Estimated by a model fitted to DFT

| Formula | Functional | Remark | Work of interfacial separation [J/m^2] |
|---|---|---|---|
| HoRh(100) (Pm-3m) grown on BaTiO3(110) (P4mm) | ML-r2SCAN+rVV10 | this method failed a lab check: work of separation | 2.1 |
| P4/mbm Mo3B2(201) on Ia-3 Lu2O3(110) | ML-r2SCAN+rVV10 | this method failed a lab check: work of separation | 1.5 |
| ZrSi2(021) (Cmcm) grown on HfSe3(001) (P21/m) | ML-r2SCAN+rVV10 | this method failed a lab check: work of separation | 0.78 |
| Bi2Se3(0001) (R-3m) grown on Cs2Se3(110) (Cmc21) | ML-r2SCAN+rVV10 | - | 0.26 |